Estimated by a model fitted to DFT

Formula, Symmetry, System, Functional, Remark, Result
ZrO2, P42/nmc, "migration of interstitial germanium, tetragonal, charge +2", ML-r2SCAN, -, migration barrier 1.89 eV
monoclinic HfO2, P21/c, "Sc on Hf's site next to interstitial vanadium (V, which isn't a vacancy)", estimated HSE06 hybrid DFT, -, pairing energy for (Sc_Hf-vanadium_i)^-2 formed from Sc_Hf^-1 + vanadium_i^-1 (positive = bound) 0.04 eV
SiC, -, "Mn interstitial in the 0 charge state, 3C", ML-estimated r2SCAN, -, kinetic barrier to long-range diffusion 2.13 eV
bixbyite In2O3, Ia-3, C at an interstitial site immediately neighbouring a single Ge atom replacing In, estimated HSE06, shallow levels aren't counted, +5/+3 thermodynamic level (from VBM) 1.2 eV
silicon, -, H at an interstitial site with an extra Cu atom between lattice sites as its nearest neighbour, estimated HSE06, -, binding energy when E_F lies at the conduction band's bottom 1.18 eV
Ga2O3, -, "Ni interstitial with charge 0, β-phase", surrogate HSE06, -, kinetic barrier to long-range diffusion 0.34 eV
sinoite (Si2N2O), -, "phosphorus atom occupying a silicon site paired with an extra, interstitial carbon atom", ML-estimated HSE06, -, energy released by the reaction P_Si(+1) + C_i(0) → P_Si–C_i(+1) 0.56 eV
zinc-blende InP, -, nearest-neighbour pair of a single F interstitial and the Be_In substitutional defect, surrogate HSE06, -, binding energy of the pair in charge state -2 -0.34 eV
wurtzite GaN, -, first-neighbour pair formed by the Sb_Ga substitutional defect and substitutional Fe on the Ga site, ML-estimated HSE06, -, equilibrium binding energy at mid-gap 0.02 eV
θ-Al2O3, -, Ta at an Al site beside F substituting for O, ML-HSE06, shallow levels aren't counted, +2/+1 level relative to the VBM 4.11 eV
AlAs, F-43m, "migration of interstitial Ga, zinc-blende, charge +1", surrogate r2SCAN, -, diffusion barrier 1.17 eV
diamond, -, interstitial Be next to interstitial Co, surrogate HSE06, -, stabilization energy of the pair in Be_i(+1) + Co_i(+1) → Be_i–Co_i(+2) -0.82 eV
cuprite Cu2O, -, vacancy of O next to interstitial C, estimated HSE06, -, energy released by the reaction v_O(0) + C_i(+1) → v_O–C_i(+1) 1.06 eV
CdTe, F-43m, "Hf in interstitial configuration, q = +2, zinc-blende", surrogate r2SCAN, -, hopping barrier for long-range diffusion 1.3 eV
anatase TiO2, -, first-neighbour pair formed by an interstitial Cl atom and an interstitial Cr atom, surrogate HSE06, shallow levels aren't counted, transition level above valence band (+3/+2) 2.53 eV
tetragonal SrTiO3, -, substitutional Sc on the Ti sublattice beside Mg at a Ti site, ML-HSE06, -, binding energy when E_F lies at mid-gap -0.26 eV